{"formula": "P42/mnm SnO2(101) on I41/a SrAu2O4(101)", "xc": "ML-r2SCAN+rVV10", "remark": "this method failed a lab check", "work of separation (WoS) [J/m^2]": 1.73}
{"formula": "amorphous Nb61Al39 oxide", "xc": "ML-DFT-r2SCAN", "remark": "a learned potential made the glass", "ε_s": 15.6}
{"formula": "AsCd₂Ge₂In₆P₉", "sg": "No. 3", "xc": "ML-r2SCAN+rVV10", "B_0 [GPa]": 72}
{"formula": "CFe₂MnSn", "sg": "No. 12", "xc": "ML-DFT-r2SCAN", "free-carrier plasma frequency [eV]": 2.18}
{"formula": "Be₃Mg₂S₄Se (510)", "sg": "No. 8", "xc": "ML-r2SCAN+rVV10", "surface energy per unit area [J/m^2]": 0.68}
{"formula": "Br₈Cs₉O₂Rb₃", "sg": "No. 6", "xc": "ML-r2SCAN and r2SCAN+rVV10", "ε(0)": 6.7}
{"formula": "Al₂Cr₄O₉", "sg": "No. 164", "xc": "ML-r2SCAN+U", "electron band mass [mₑ]": 5.1}
{"formula": "SrCuAlS3", "sg": "Cccm", "case": "Sr on Al's site, in the growth that favours it most", "xc": "ML-r2SCAN with HSE06 band edges", "remark": "further charges may be stable", "midgap formation energy [eV]": 1.74}
{"formula": "Ca₂MgO₃", "sg": "No. 11", "xc": "ML-DFT-r2SCAN", "predicted E_gap [eV]": 4.65}
{"formula": "BaNi₃O₁₄P₂V₂", "sg": "No. 14", "xc": "ML-r2SCAN+U", "electron band mass [mₑ]": 21.4}
{"formula": "CaFr₃H₅", "sg": "No. 140", "xc": "ML-DFT-r2SCAN", "hole effective mass [mₑ]": 0.72}
{"formula": "CaO₆Sn₂Sr₃", "sg": "No. 164", "xc": "ML-DFT-r2SCAN", "hole effective mass [mₑ]": 1.02}
{"formula": "amorphous Sn69In18Mg13 oxide", "xc": "ML-DFT-r2SCAN", "remark": "a learned potential made the glass", "ε_s": 14.5}
{"formula": "Si₀.₅₇Nb₀.₄₃O₁.₁₁N₀.₇₄ glass", "xc": "ML-DFT-r2SCAN", "remark": "a learned potential made the glass", "ε_s": 12.7}
{"formula": "Ag₃Ru₆Zn", "sg": "No. 11", "xc": "ML-DFT-r2SCAN", "predicted E_gap [eV]": 0.00}
{"formula": "Au₂Ge₃La₂", "sg": "No. 63", "xc": "ML-DFT-r2SCAN", "B_0 [GPa]": 89}
{"formula": "1L-WSi₂N₄ on a VTe₂ electrode", "xc": "ML-r2SCAN+rVV10", "unrelaxed separation energy per unit area [J/m^2]": 0.29}
{"formula": "Fe4CoAl", "sg": "P3m1", "case": "(10-13) surface", "xc": "ML-DFT-r2SCAN", "surface energy per unit area [J/m^2]": 2.50}
{"formula": "LiUO2(SbO4)", "sg": "P-1", "xc": "ML-DFT-r2SCAN", "optical dielectric constant": 3.78}
{"formula": "B₂Be₂O₅ (100)", "sg": "No. 36", "case": "from the bulk band edges", "xc": "ML-DFT-r2SCAN", "ionization potential [eV]": 8.31}
{"formula": "Au₂CoCuGe₂", "sg": "No. 71", "xc": "ML-DFT-r2SCAN", "ΔH_f [eV/atom]": 0.04}
{"formula": "a-SiO₂/a-HfO₂ interface with Mg–P oxide interlayer (cation ratio 75:25)", "xc": "ML-DFT-r2SCAN", "remark": "a learned potential made the glass; this method failed a lab check; the HfO2 is largely crystalline", "change in threshold voltage [V]": -0.314}
{"formula": "1L-BiOI on a Sb(0001) electrode", "xc": "ML-r2SCAN+rVV10 with HSE06 band edges", "remark": "this method failed a lab check", "Φ_Bn [eV]": -0.25}
{"formula": "V(110) on Zr-ended SrZrO3(101) (orthorhombic perovskite structure)", "xc": "ML-r2SCAN+rVV10", "remark": "this method failed a lab check", "interfacial cleavage energy [J/m^2]": 2.15}